Machine-learning estimates, not calculations

| Crystal | Functional | Remark | Work of separation [J/m²] |
|---|---|---|---|
| hexagonal Nb3Se4(10-10) covered by cubic TiN(100) | estimated r²SCAN+rVV10 | - | 1.34 |
| tetragonal Ag2BaGeS4(100) covered by InSe(0001) [P63/mmc] | estimated r²SCAN+rVV10 | - | 0.24 |
| P6/mmm Li3N(11-20) on P63mc ZnO(11-20) | estimated r²SCAN+rVV10 | - | 1.87 |
| cubic Ti2C(110) covered by tetragonal Mo3B2(110) | estimated r²SCAN+rVV10 | - | 6.32 |
| α-Pt2Si(112) covered by hexagonal Hf5Ge3(10-10) | estimated r²SCAN+rVV10 | - | 4.04 |
| R-3m AgScO2(01-12) on I-42d ZnSnSb2(100) | estimated r²SCAN+rVV10 | - | 0.37 |
| trigonal Li2ZrF6(10-11) covered by hexagonal C(0001) | estimated r²SCAN+rVV10 | this method failed a lab check: work of separation | 0.21 |
| tetragonal InGaSb2(100) [zincblende (110)] covered by hexagonal TiB2(0001) | estimated r²SCAN+rVV10 | this method failed a lab check: work of separation | 2.83 |
| I4/mcm CuAl2(211) on Pm-3m RuAl(110) | estimated r²SCAN+rVV10 | - | 4.16 |
| cubic PbS(100) covered by Pu2C3-type Y2C3(100) | estimated r²SCAN+rVV10 | this method failed a lab check: work of separation | 1.72 |
| fcc Pd(111) covered by hexagonal MoC(10-10) | estimated r²SCAN+rVV10 | - | 4.56 |
| Fm-3m CaO(100) on Pm-3m Mg3NF3(100) | estimated r²SCAN+rVV10 | - | 0.66 |
| delafossite PtCoO2(0001) covered by hexagonal C(0001) | estimated r²SCAN+rVV10 | - | 1.44 |
| Cmcm YSi(001) on Pnma PdGe(101) | estimated r²SCAN+rVV10 | - | 2.12 |
| Pm-3m TiTc(100) on I4/mmm K2HgO2(001) | estimated r²SCAN+rVV10 | this method failed a lab check: work of separation | 0.73 |
| TiO2(100) [P42/mnm] covered by tetragonal Ba2PbO4(001) | estimated r²SCAN+rVV10 | - | 0.46 |